Surrogate-model predictions

With ML-estimated HSE06, we obtain for a complex of an Ag substitutional and an interstitial vanadium atom in diamond cubic silicon (remark: shallow levels aren't counted) a transition level above valence band (0/-1) of 0.92 eV.
With surrogate HSE06, we obtain for a complex of B replacing Si and an interstitial Li atom (B(Si)–Liᵢ) in sinoite (disilicon dinitride oxide) (remark: shallow levels aren't counted) a transition level above valence band (0/-2) of 5.95 eV.
With ML-estimated HSE06, we obtain for a complex of C replacing S and an interstitial Li atom (C(S)–Liᵢ) in 2H-tungsten disulfide (P6₃/mmc, No. 194) (remark: shallow levels aren't counted) a transition level above valence band (0/-1) of 0.47 eV.
Calculations on a complex of Ca replacing Hf and P replacing O (CaHf–PO) in monoclinic hafnia with ML-HSE06 (remark: shallow levels aren't counted) yield a transition level above valence band (-1/-3) of 3.21 eV.
Calculations on Be on C's site next to Be on C's site in C (Fd-3m) with ML-HSE06 (remark: shallow levels aren't counted) yield a transition level above valence band (+1/0) of 0.2 eV.
With estimated HSE06, we obtain for a complex of Hf replacing Mo and Sn replacing Mo (HfMo–SnMo) in molybdenite (molybdenum disulphide) (P6₃/mmc, No. 194) (remark: shallow levels aren't counted) a transition level above valence band (0/-1) of 0.07 eV.
Calculations on In on Hf's site next to K on Hf's site in HfZrO4 (Pc) (an ordered alloy) with ML-HSE06 (remark: shallow levels aren't counted) yield a transition level above valence band (-2/-4) of 2.04 eV.
Calculations on a complex of a vacant Ga site and an interstitial Cu atom (Va(Ga)–Cuᵢ) in wurtzite gallium nitride with ML-estimated HSE06 (remark: shallow levels aren't counted) yield a transition level above valence band (-1/-2) of 2.17 eV.
Calculations on a complex of As replacing Ge and an interstitial Cu atom (As(Ge)–Cuᵢ) in rutile germania with estimated HSE06 (remark: shallow levels aren't counted) yield a transition level above valence band (+3/+2) of 1.36 eV.
With ML-HSE06, we obtain for F on C's site next to interstitial Ni in 4H-SiC (P63mc) (remark: shallow levels aren't counted) a transition level above valence band (+3/+2) of 0.73 eV.
With ML-predicted HSE06, we obtain for a complex of an interstitial Be atom and an interstitial H atom (Beᵢ–Hᵢ) in zincblende SiGe (modeled as an ordered alloy) (remark: shallow levels aren't counted) a transition level above valence band (+1/-1) of 0.92 eV.
Calculations on Mn on Si's site next to interstitial Be in beta-Si3N4 (P63/m) with surrogate HSE06 (remark: shallow levels aren't counted) yield a transition level above valence band (0/-2) of 4.81 eV.
Calculations on Ba on Zr's site next to Si on O's site in monoclinic ZrO2 (P21/c) with surrogate HSE06 (remark: shallow levels aren't counted) yield a transition level above valence band (+4/+2) of 2.66 eV.
With ML-estimated HSE06, we obtain for a nickel interstitial defect neighboring a boron-on-zinc substitution in wurtzite ZnO (remark: shallow levels aren't counted) a transition level above valence band (+2/+1) of 1.65 eV.
With estimated HSE06, we obtain for As on La's site next to Sc on La's site in hexagonal La2O3 (P-3m1) (remark: shallow levels aren't counted) a transition level above valence band (-4/-5) of 5.28 eV.
Calculations on a complex of Sb replacing Si and Se replacing O (SbSi–SeO) in α-quartz silica (P3₂21, No. 154) with surrogate HSE06 (remark: shallow levels aren't counted) yield a transition level above valence band (+1/-1) of 4.59 eV.
Calculations on a complex of Ca replacing Ga and an interstitial N atom (Ca(Ga)–Nᵢ) in monoclinic gallium(III) oxide with ML-estimated HSE06 (remark: shallow levels aren't counted) yield a transition level above valence band (0/-1) of 2.87 eV.
Calculations on a complex of Se replacing O and Ta replacing Zn (SeO–TaZn) in InGaZnO₄ (IGZO) (P2/m, No. 10) (modeled as an ordered alloy) with ML-estimated HSE06 (remark: shallow levels aren't counted) yield a transition level above valence band (+2/+1) of 2.66 eV.
Calculations on interstitial C next to interstitial H in CaF2 (Fm-3m) with estimated HSE06 (remark: shallow levels aren't counted) yield a transition level above valence band (0/-1) of 6.98 eV.
With ML-HSE06, we obtain for a complex of Fe replacing Si and Si on the Hf site (FeSi–SiHf) in hafnon (hafnium silicate) (remark: shallow levels aren't counted) a transition level above valence band (-1/-2) of 4.54 eV.
With ML-HSE06, we obtain for a complex of Ag replacing Sc and Zn replacing Sc (AgSc–ZnSc) in cubic scandia (Ia3̄, No. 206) (remark: shallow levels aren't counted) a transition level above valence band (+1/0) of 0.76 eV.
With surrogate HSE06, we obtain for a complex of F replacing O and Se replacing O (FO–SeO) in corundum (aluminum oxide) (remark: shallow levels aren't counted) a transition level above valence band (+4/+3) of 0.07 eV.
With ML-HSE06, we obtain for a complex of F replacing O and La replacing Mg (FO–LaMg) in rocksalt magnesium oxide (remark: shallow levels aren't counted) a transition level above valence band (+2/0) of 5.98 eV.
Calculations on a complex of Br replacing O and Sr replacing Be (BrO–SrBe) in wurtzite beryllium oxide (P6₃mc, No. 186) with ML-HSE06 (remark: shallow levels aren't counted) yield a transition level above valence band (+3/+2) of 0.22 eV.
With ML-estimated HSE06, we obtain for a complex of Ge replacing Sn and a vacant O site (GeSn–VO) in tetragonal rutile tin dioxide (remark: shallow levels aren't counted) a transition level above valence band (+2/0) of 2.46 eV.
With ML-estimated HSE06, we obtain for a complex of K replacing Ga and Si replacing P (KGa–SiP) in zincblende gallium phosphide (remark: shallow levels aren't counted) a transition level above valence band (0/-1) of 0.42 eV.
Calculations on a complex of O replacing N and an interstitial Cr atom (O(N)–Crᵢ) in BN (boron nitride) (F4̄3m, No. 216) with surrogate HSE06 (remark: shallow levels aren't counted) yield a transition level above valence band (+1/0) of 4.07 eV.
With ML-estimated HSE06, we obtain for a complex of As replacing Y and a vacant O site (AsY–VO) in bixbyite yttria (remark: shallow levels aren't counted) a transition level above valence band (-3/-4) of 5.56 eV.
With ML-predicted HSE06, we obtain for a complex of La replacing Al and an interstitial H atom (La(Al)–Hᵢ) in wurtzite aluminum nitride (remark: shallow levels aren't counted) a transition level above valence band (+1/-1) of 3.5 eV.
With ML-predicted HSE06, we obtain for a complex of S replacing Sb and a native Ga interstitial (S(Sb)–Gaᵢ) in zincblende gallium antimonide (remark: shallow levels aren't counted) a transition level above valence band (+2/0) of 0.43 eV.